{"formula": "beta-ferric molybdate", "case": "(1 0 0) face", "xc": "ML-r2SCAN+U+rVV10", "valence band maximum below the vacuum level [eV]": 8.3}
{"formula": "MgTi2O6", "sg": "P321", "xc": "ML-DFT-r2SCAN", "K_0 [GPa]": 193}
{"formula": "CaGa2GeN4", "sg": "Cmc21", "case": "(100) surface", "xc": "ML-DFT-r2SCAN", "specific surface energy [J/m^2]": 1.5}
{"formula": "Lu4Ni2Sn2S9O3", "sg": "Pmn21", "xc": "ML-r2SCAN+U", "hole effective mass m_h* [m_0]": 1.9}
{"formula": "K₃Ti₃Tl₃Ge₆O₁₇", "sg": "P1̄", "xc": "ML-DFT-r2SCAN", "estimated E_gap [eV]": 2.8}
{"formula": "CaMn₂As₂", "sg": "P3̄m1", "case": "(0001) face", "xc": "ML-DFT-r2SCAN", "specific surface energy [J/m^2]": 0.9}
{"formula": "Ag₂CdGeSeS₃", "sg": "P2₁/m", "case": "neutral V_Ag defect, under silver-rich conditions", "xc": "ML-DFT-r2SCAN", "energy of formation [eV]": 0.6}
{"formula": "amorphous Mg67Si33 oxynitride with 36% N", "xc": "an ML model of a learned potential", "dens. [g/cm³]": 2.9}